The numbers that follow are not calculations or measurements: all are machine-learned estimates of what the specified method would give. Some random noise has been added.

The defect-pair binding energy for the 1NN complex of an added Cr atom on top of the layer with an extra W atom on the monolayer in 1L MoSe2 (remark: all defects neutral), according to ML-predicted HSE06, is 1.7 eV.
Next is a pair made of a Br atom occupying an O lattice site and a C atom occupying an O lattice site (Br_O–C_O) in rutile titanium(IV) oxide, where ML-predicted HSE06 puts the binding energy (positive if they attract) (between neutral defects) at about 1.3 eV.
This section concerns Cu(001)/4H-type SiC(11-20) with 6.5 Mn atoms per square nanometre between film and substrate (remark: not checked against measurements), whose work of separation (relaxed, with the impurity staying on whichever surface gives the lower energy) in ML-predicted r2SCAN is about 2.8 J m-2.
Q: What is the ML-predicted HSE06 binding energy for the first-neighbour pair formed by Si at a site normally held by Se and substitutional S on the Se site in 1L MoSe2 (remark: all defects neutral)? A: about 0.41 eV.
ML-predicted r2SCAN+rVV10 predicts the interfacial work of separation for the Sb(0001)-on-MoO2(010) interface carrying 14.0 atoms of S per square nanometre (remark: this method has passed no lab check, and failed one on pairs that react) to be 0.38 J m-2.
According to ML-predicted HSE06, the binding energy (positive if they attract) (between neutral defects) for interstitial N next to interstitial Ru in zinc-blende SiGe (F-43m, an ordered alloy) equals 1.8 eV.
